# Learned estimates of DFT results for possibly hypothetical materials

Q: What does ML-r2SCAN meta-GGA give for the (01-12) surface of LiCd3SbO6 (R-3c)?
A: The ionization energy is 5.8 eV.

Q: What does ML-r²SCAN+rVV10 give for amorphous Ti48Zr43Bi9 oxide (remark: a learned potential made the glass)?
A: The volumetric mass density is 5.2 g/cm3.

Task: estimate the ML-r2SCAN meta-GGA result for IrSn on AlGaAs2(001).
Answer: energy per unit interface area 0.9 J/m2

Q: What does ML-r2SCAN meta-GGA give for melt-quenched amorphous Si<sub>23.3</sub>B<sub>10.1</sub>P<sub>1.4</sub>O<sub>65.2</sub> (remark: a learned potential made the glass)?
A: The ε<sub>s</sub> is 3.7.

Task: estimate the ML-DFT (PBEsol) result for Ni<sub>4</sub>Ga<sub>3</sub>Mg (Im-3m).
Answer: predicted energy band gap 0.0 eV

Q: What does ML-r²SCAN+rVV10 with HSE06 band edges give for fcc Pt(100)/perovskite YScO<sub>3</sub>(100) (remark: this method failed a lab check)?
A: The electron barrier height is 3.4 eV.

Task: estimate the ML-r²SCAN+rVV10 with HSE06 band edges result for Pb(111) on GeO2(110) (rutile structure).
Answer: electron barrier height 0.3 eV

Q: What does ML-HSE06 hybrid DFT give for the O vacancy in BiSc<sub>3</sub>O<sub>6</sub> (Pmc2<sub>1</sub>) (remark: further charges may be stable)?
A: The charge-state transition level (0/-1) referenced to the VBM is 3.4 eV.

Q: What does ML-r2SCAN meta-GGA give for the Ti<sub>5</sub>Sn<sub>7</sub>O<sub>9</sub>(2 0 1) surface (P4<sub>2</sub>/mmc)?
A: The vacuum work function is 3.9 eV.

Q: What does ML-HSE06 + spin-orbit coupling give for the interface of In<sub>0.375</sub>Al<sub>0.25</sub>Ga<sub>0.375</sub>Sb with InAlP (81.25% In), (110) orientation, at the in-plane lattice constant of GaSb (remark: this method failed a lab check)?
A: The valence band lineup (first layer measured from the second layer) is 0.9 eV.

Task: estimate the ML-r²SCAN+rVV10 result for benzene I (C<sub>6</sub>H<sub>6</sub>).
Answer: elastic shear modulus 4.9 GPa

Task: estimate the ML model of a dielectric-dependent hybrid + spin-orbit coupling result for the interface of BiAlO<sub>3</sub> with PbHfO<sub>3</sub>, (001) orientation, at the in-plane lattice constant of KNb<sub>0.75</sub>Sb<sub>0.25</sub>O<sub>3</sub> (remark: this method failed a lab check).
Answer: valence band lineup (first layer measured from the second layer) -0.2 eV